Estimated by a model fitted to DFT

compound, theory, ideal work of separation (W_sep) [J/m2]
Fm-3m TbAs(100) on Fd-3m Pd13Te3(100), surrogate r²SCAN+rVV10, 2.1